Surrogate-model predictions

Calculations on a R-3m Sb(0001)/P6_3/mcm Ta5N6(0001) stack with ML-r2SCAN+rVV10 yield a work of separation of 1.79 J m-2. Calculations on a Pm-3m RuAl(111)/I4_1/amd TiO2(101) stack with ML-r2SCAN+rVV10 (remark: this method failed a lab check: work of separation) yield a work of separation of 1.62 J m-2. With ML-r2SCAN+rVV10, we obtain for an I4/mmm MoSi2(001)/P-3m1 Ta2C(01-11) stack a work of separation of 3.65 J m-2. With ML-r2SCAN+rVV10, we obtain for a P-3m1 TiTe2(0001)/R-3m RbLuO2(10-14) stack (remark: this method failed a lab check: work of separation) a work of separation of 0.46 J m-2. With ML-r2SCAN+rVV10, we obtain for a Pmmn TaNi3(100)/I4/mmm HfH2(112) stack a work of separation of 3.61 J m-2. With ML-r2SCAN+rVV10, we obtain for a Cmcm InI(010)/Fm-3m K2SiF6(111) stack a work of separation of 0.2 J m-2. With ML-r2SCAN+rVV10, we obtain for a Pa-3 PdSb2(100)/Fm-3m Pd(110) stack a work of separation of 3.05 J m-2. Calculations on a C2/m TaSb2(001)/Pm-3m MgPd(110) stack with ML-r2SCAN+rVV10 yield a work of separation of 2.39 J m-2. Calculations on a P-62m TaN(10-11)/R-3m HgIn(01-12) stack with ML-r2SCAN+rVV10 yield a work of separation of 1.6 J m-2. With ML-r2SCAN+rVV10, we obtain for a Pm-3m CsCl(110)/Fm-3m Mg2Sn(111) stack a work of separation of 0.47 J m-2. Calculations on a Fd-3m LiGa(110)/I4/mmm WSi2(101) stack with ML-r2SCAN+rVV10 yield a work of separation of 1.94 J m-2. With ML-r2SCAN+rVV10, we obtain for P-3m1 La2O3(01-11) on P21/m PbTi3O7(101) a work of separation of 1.18 J m-2. Calculations on an Imma Ca3GeO(110)/P6_3/mmc WSe2(0001) stack with ML-r2SCAN+rVV10 yield a work of separation of 0.7 J m-2. With ML-r2SCAN+rVV10, we obtain for Ca(001) on top of Ta-terminated aluminium diboride-type TaB2(0001) (remark: this method has passed no lab check, and failed one on pairs that react) a work of separation of 2.06 J m-2. With ML-r2SCAN+rVV10, we obtain for P6322 Ni3N(0001) on Cmcm ScGe2(021) a work of separation of 3.57 J m-2. Calculations on a Pm-3m CoAl(110)/Pa-3 RuTe2(110) stack with ML-r2SCAN+rVV10 (remark: this method failed a lab check: work of separation) yield a work of separation of 1.85 J m-2. With ML-r2SCAN+rVV10, we obtain for CuZn(110) on Hf-ended HfB2(0001) (aluminium diboride structure) (remark: this method has passed no lab check, and failed one on pairs that react) a work of separation of 3.82 J m-2. Calculations on Pnma Ir2Si(001) on Pnma PtGe(001) with ML-r2SCAN+rVV10 yield a work of separation of 3.12 J m-2. With ML-r2SCAN+rVV10, we obtain for a Cmc2_1 Mg2PN3(100)/Fdd2 PdF4(010) stack a work of separation of 2.96 J m-2. Calculations on Pm-3m YAg(110) on Cmc21 Al4CO4(110) with ML-r2SCAN+rVV10 (remark: this method failed a lab check: work of separation) yield a work of separation of 1.64 J m-2. Calculations on a Pm-3m YAg(111)/Fm-3m LaMg3(111) stack with ML-r2SCAN+rVV10 yield a work of separation of 2.38 J m-2. With ML-r2SCAN+rVV10, we obtain for a Cmcm ScGe2(010)/P6_3/mcm Zr5Si3(10-10) stack a work of separation of 3.88 J m-2. Calculations on La(001) on top of spinel-type MgAl2O4(001) with ML-r2SCAN+rVV10 (remark: this method failed a lab check: a work of adhesion's change between two substrates) yield a work of separation of 0.72 J m-2. Calculations on Fm-3m ScB12(100) on Ibam Ti6Ge5(010) with ML-r2SCAN+rVV10 yield a work of separation of 3.28 J m-2.